Source of all values: a machine-learned model estimating the named method's output, not calculations or measurements. Some random noise has been added.

[surrogate r2SCAN] The solute segregation energy (energy with the dopant at its preferred interface site less that with it in the semiconductor) for the ZrSi2/Si(110) heterointerface hosting the Li_i defect (remark: an idealized interface) is -0.93 eV.
With exchange and correlation described by surrogate r2SCAN, the work of adhesion (energy per area to part the interface into relaxed surfaces, leaving the impurity where the energy is lower) for Rh(111) in contact with Li2CO3(001) (zabuyelite structure) across an interface containing an amount of O equivalent to 0.38 ML (remark: not checked against measurements) is 0.4 J/m².
Question: For a defect pair in GaAs (F-43m) with one Sc atom in place of a host Ga atom next to the Cl interstitial, what is the neutral binding energy (referenced to the two isolated neutral defects, positive if pairing is favoured) in surrogate HSE06? Answer: about 0.99 eV.
The relaxed work of adhesion that surrogate r2SCAN assigns to Ta(110) on Al2O3(100) (β-gallia structure) with B impurities at 9.2e14 cm⁻² trapped beneath the film (remark: not checked against measurements) is about 0.6 J/m².
Our surrogate HSE06 estimate of the neutral complex binding energy for tetragonal SrTiO3 with an interstitial Cl atom sitting right next to one Si atom in place of a host Sr atom is about 6.3 eV.
The segregation energy (negative when the best interface site is more stable than a site inside the semiconductor) that surrogate r2SCAN assigns to the CoSi2/Si(111) interface with Ge on a host lattice site (remark: an idealized interface) is about 0.0 eV.
